Machine-learning estimates, not calculations

When fluorine incorporated on the oxygen sublattice next to strontium incorporated on the zirconium sublattice in HfZrO4 in Pc (an ordered alloy) is calculated with ML-predicted HSE06, the E_bind for (F_O–Sr_Zr)[-1] from F_O[+1] + Sr_Zr[-2] (positive = bound) is 0.76 eV.

When chromium incorporated on the silicon sublattice next to phosphorus incorporated on the silicon sublattice in 4H-SiC is calculated with ML-predicted HSE06 (remark: shallow levels aren't counted), the (+1/0) thermodynamic transition level above the valence band edge is 1.8 eV.

When hafnium incorporated on the silicon sublattice next to antimony incorporated on the silicon sublattice in beta-Si3N4 in P63/m is calculated with ML-estimated HSE06, the E_bind for (Hf_Si–Sb_Si)[-2] from Hf_Si[-1] + Sb_Si[-1] (positive = bound) is 0.29 eV.

We ran ML-predicted HSE06 on molybdenum incorporated on the hafnium sublattice next to a vanadium interstitial defect in monoclinic HfO2 in P21/c (remark: shallow levels aren't counted) and found that its (+1/0) thermodynamic transition level above the valence band edge is 3.85 eV.

When Ti on Ga's site next to Zr on Zn's site in InGaZnO4 in P2/m (an ordered alloy) is calculated with estimated HSE06, the E_bind for EF = Ev + Eg/2 (positive = bound) is -0.45 eV.

We ran surrogate HSE06 on gallium incorporated on the copper sublattice next to a hydrogen interstitial defect in cuprite (Cu2O) and found that its E_bind for (Ga_Cu–H_i)[+1] from Ga_Cu[+1] + H_i[0] (positive = bound) is 0.69 eV.

When O_i diffusion in fcc Al is calculated with ML-estimated r²SCAN, the migration barrier is 0.88 eV.

When manganese incorporated on the cadmium sublattice next to phosphorus incorporated on the tellurium sublattice in zincblende CdTe is calculated with ML-estimated HSE06 (remark: shallow levels aren't counted), the (0/-1) thermodynamic transition level above the valence band edge is 0.6 eV.

When Y on C's site next to interstitial C in C in Fd-3m is calculated with ML-HSE06, the E_bind for (Y_C–C_i)[0] from Y_C[0] + C_i[0] (positive = bound) is 3.99 eV.

When Fe on Al's site next to interstitial Cr in wurtzite AlN in P63mc is calculated with ML-HSE06, the E_bind for (Fe_Al–Cr_i)[+2] from Fe_Al[0] + Cr_i[+2] (positive = bound) is 0.45 eV.

When Y on Zr's site next to a vacancy of Zr in monoclinic ZrO2 in P21/c is calculated with ML-predicted HSE06, the E_bind for (Y_Zr–V_Zr)[-3] from Y_Zr[-1] + V_Zr[-2] (positive = bound) is 0.07 eV.

When Sn_i diffusion in rhombohedral LiTaO3 (neutral charge state) is calculated with surrogate HSE06, the migration barrier is 0.76 eV.